## Hf3Ag5 in Pbam
ML-DFT (r2SCAN) results
shear modulus: 40 GPa